Values estimated by a neural network for real and hypothetical materials

Formula	Space group	System	Method	Remark	Result
Ga2O8RaSi2	P-3	(0001) facet	ML-r²SCAN	-	specific surface energy 0.78 J m⁻²
amorphous Ta16Zr8.9Si3.1Hf2.8O69.3	-	-	ML-r²SCAN+rVV10	a learned potential made the glass	Young modulus 102 GPa
β-K2SO4 (001)/cubic LiCl (100) heterointerface	-	-	ML-r²SCAN+rVV10 with HSE06 band edges	-	valence band offset E_v(film) − E_v(substrate) -0.02 eV
Ti6TaRe2	C2/m	-	ML-r²SCAN	-	plasma frequency ω_p 3.32 eV
Cd2Ga6MgTe11Th	P1	300 K	ML-r²SCAN+rVV10	-	lattice thermal conductivity κ_l in the absence of isotopic disorder 1.49 W m⁻¹ K⁻¹
MgSe/GaP0.1875As0.8125 on a (001) ZnTe substrate	-	-	ML-HSE06 + SOC	this method failed a lab check	valence band offset E_v(first layer) − E_v(second layer) -1.88 eV
Hg2CdTe2Se	Cmc21	interstitial H	an ML model of the study of a defect (r²SCAN+rVV10, against HSE06's band edges)	further charges may be stable	ΔH_f of the defect at E_F = E_VBM + E_g/2 in its most favorable growth limit 1.12 eV
Be3Rh/a-HfO2 gate stack	-	-	ML-r²SCAN	a learned potential made the glass	unrelaxed work of adhesion 3.48 J m⁻²
Al5P3Te3	Cc	-	ML-r²SCAN	-	bulk modulus B 56 GPa
Bi3Mo2Sr2	C2/m	(0 0 1) facet	ML-RPBE	-	RPBE adsorption energy of CO -0.84 eV
GaN	P63mc	(10-10) surface, from the bulk band edges	ML-HSE	-	VBM depth below vacuum 6.48 eV
Pm-3m ScF3(110) on P63/mmc V2AlCe(0001)	-	-	ML-r²SCAN+rVV10	this method failed a lab check	work per unit area to separate the interface into two free surfaces 1.45 J m⁻²
Br12Pb5Sn	C2/m	(1 0 0) facet	ML-r²SCAN+rVV10	-	VBM depth below vacuum 6.50 eV
CrFO4Y	C2/m	(1 1 0) facet, from the bulk band edges	ML-HSE	-	VBM depth below vacuum 10.00 eV
tetragonal CuAl2 (211)/orthorhombic AlGaN2 (100) [wurtzite (11-20)] junction	-	-	ML-r²SCAN+rVV10	this method failed a lab check	work per unit area to separate the interface into two free surfaces 2.23 J m⁻²
a-Pr0.9Al0.1O1.5 deposited on GaN	-	-	ML-r²SCAN with hybrid band edges	a learned potential made the glass; this method failed a lab check; 4f levels left out	conduction band offset (CBO, the insulator relative to the semiconductor) 1.58 eV
CuCrTiSe4	Imma	(110) surface	ML-r²SCAN	-	specific surface energy 0.51 J m⁻²
MoSbTa	C2/m	neutral antimony-site vacancy (V_Sb), μ_Sb at the Sb-rich limit	ML-r²SCAN	-	defect formation energy 2.25 eV
Ge/Ga0.5625In0.4375P on a (110) Si substrate	-	-	ML-HSE06 + SOC	this method failed a lab check	valence band offset E_v(first layer) − E_v(second layer) 1.04 eV
tantalum oxynitride	P2_1/c	(1 1 -1) facet, from the bulk band edges	ML-HSE	-	VBM depth below vacuum 7.30 eV
amorphous Te29.3Y9.8O36.6N24.4	-	-	ML-HSE	a learned potential made the glass	estimated band gap including tail states 2.70 eV
KTa0.75Nb0.25O3/KNbO3 on KTaO3(001)	-	-	an ML model of a dielectric-dependent hybrid + SOC	this method failed a lab check	conduction band offset E_c(second layer) − E_c(first layer) -0.43 eV
monoclinic ZnV2O6 (201)/cubic Y2O3 (110) heterointerface	-	-	ML-r²SCAN+rVV10 with HSE06 band edges	-	valence band offset E_v(film) − E_v(substrate) -0.62 eV
BiCr4O7	P2_1	-	ML-r²SCAN	without LO-TO splitting	maximum zone-center phonon frequency (no LO-TO splitting) 703 cm^-1